{"formula": "orthorhombic Be₄V₁₄CuSi₇O₄₇", "sg": "#44", "xc": "ML-r²SCAN+U", "stiffness coefficient c13 [GPa]": 125}
{"formula": "rhombohedral LaBa₁₆Zn₁₂", "sg": "#160", "xc": "ML-r²SCAN", "minimum plasma frequency [eV]": 1.3}
{"formula": "tetragonal Ca₂CrRu", "sg": "#123", "xc": "ML-r²SCAN", "reflectance at the dip minimum [%]": 42}
{"formula": "Cu3VTe3S", "sg": "R3m", "xc": "ML-r²SCAN+rVV10 and r²SCAN", "maximum thickness-shear electromechanical coupling coefficient k² [%]": 1}
{"formula": "Os(0001) on top of C49-type ZrSi₂(001)", "xc": "ML-r²SCAN+rVV10", "remark": "this method failed a lab check", "θ_c [deg]": 82}
{"formula": "CsRbBr6", "sg": "P2/m", "xc": "ML-r²SCAN + SOC", "linear-in-k valence-band spin-splitting parameter [eV Å]": 0.000}
{"formula": "monoclinic CdMnSi₂O₆", "sg": "#15", "case": "(1 1 0)-oriented surface, from the bulk band edges", "xc": "ML-r²SCAN+U", "CBM depth below vacuum [eV]": 3.9}
{"formula": "trigonal Sn₃Te₂S", "sg": "#164", "xc": "ML-r²SCAN+rVV10", "imaginary part of the interband dielectric function at 0.5 eV": 14}
{"formula": "monoclinic NF₄VGaP₂O₈(OF)", "sg": "#14", "xc": "ML-r²SCAN+U shifted to the HSE06 gap", "photon energy at which the direct absorption coefficient reaches 10 μm⁻¹ [eV]": 5.0}
{"formula": "amorphous silicon aluminum bismuth oxynitride (Si₀.₆₁Al₀.₂Bi₀.₁₉O₀.₇₂₂N₀.₇₂₂)", "xc": "ML-r²SCAN+rVV10", "remark": "a learned potential made the glass", "average cation coordination number": 4.3}
{"formula": "orthorhombic ZrRhInZn", "sg": "#47", "xc": "ML-r²SCAN", "inverse volume compressibility [GPa]": 135}
{"formula": "orthorhombic Ra₃SeS₂", "sg": "#71", "xc": "ML-r²SCAN+rVV10", "effective mass of holes in the c direction [m_e]": 1.2}
{"formula": "tetragonal Ir₂FeAg", "sg": "#139", "xc": "ML-r²SCAN", "imaginary part of the interband dielectric function at 5 eV": 6.1}
{"formula": "orthorhombic Ta₇O₁₆(BO₃)", "sg": "#20", "xc": "ML-r²SCAN", "estimated volume deformation potential of the minimum direct band gap [eV]": -3.4}
{"formula": "BaSc2Te4", "sg": "Pnma", "xc": "ML-r²SCAN+rVV10", "estimated smallest direct gap including spin–orbit coupling (SOC) [eV]": 0.5}
{"formula": "monoclinic K₂MgTl₂ZnTe₄", "sg": "#12", "case": "(4 0 3̄)-oriented surface, from the bulk band edges", "xc": "ML-r²SCAN+rVV10", "CBM depth below vacuum [eV]": 2.7}
{"formula": "tetragonal Y₃Ga₈BiPdRh", "sg": "#123", "xc": "ML-r²SCAN", "lightness in the CIE L*a*b* color space": 81}
{"formula": "Cs2SrPd2", "sg": "Immm", "xc": "ML-r²SCAN", "lowest principal unscreened plasma frequency [eV]": 1.7}
{"formula": "triclinic Cs₄Li₃YMgU₃Se₁₂", "sg": "#2", "xc": "ML-r²SCAN", "vibrational part of the static dielectric constant": 7}
{"formula": "Pd2ZrSn", "sg": "I4/mmm", "xc": "ML-r²SCAN", "imaginary part of the dielectric function at 633 nm": 22}
{"formula": "Li2ZnSnTe4", "sg": "I-4", "case": "(100) surface", "xc": "ML-r²SCAN+rVV10", "estimated surface gap [eV]": 1.1}
{"formula": "orthorhombic Y₄CsS₃", "sg": "#65", "xc": "ML-r²SCAN", "σ_abs/V for a small spherical nanoparticle in water at λ = 400–700 nm [μm²/μm³]": 38}
{"formula": "rhombohedral Sc₆MoO₁₂", "sg": "#148", "xc": "ML-r²SCAN", "Poisson ratio": 0.31}
{"formula": "rhombohedral Te₂MoWS₂", "sg": "#146", "xc": "ML-r²SCAN+rVV10 shifted to the HSE06 gap", "refractive index n in the crystallographic c direction at λ = 589 nm": 3.8}
{"formula": "cubic Li₃TaSe₄", "sg": "#215", "case": "Liᵢ center", "xc": "ML-DD-RSH-CAM", "remark": "further charges may be stable", "trap depth E_c − E_t (0/-) [eV]": 0.5}
{"formula": "orthorhombic Au₂Pt₄AlSi₃", "sg": "#55", "xc": "ML-r²SCAN", "imaginary part of the interband dielectric function at 0.5 eV": 46}
{"formula": "orthorhombic AgPtLaIn", "sg": "#44", "xc": "ML-r²SCAN", "imaginary part of the interband dielectric function at 0.75 eV": 47}
{"formula": "triclinic AgAlV₂O₇", "sg": "#1", "xc": "ML-PBEsol+U", "combined IR intensity of all vibrational modes [km/mol]": 11796}
{"formula": "HPaLu2O6", "sg": "Pmn21", "xc": "ML-r²SCAN", "wavenumber of the most intense infrared band [cm⁻¹]": 738}
{"formula": "rhombohedral Nb₄Se₂TlCN", "sg": "#160", "xc": "ML-r²SCAN", "net magnetization [μB per atom]": 0.00}
{"formula": "orthorhombic ReVNi", "sg": "#74", "xc": "ML-r²SCAN", "magnetisation μ_0M [T]": 0.06}
{"formula": "rhombohedral KSrCaScTe₄", "sg": "#160", "xc": "ML-r²SCAN+rVV10", "cohesive energy (E_coh) [eV atom⁻¹]": 4.1}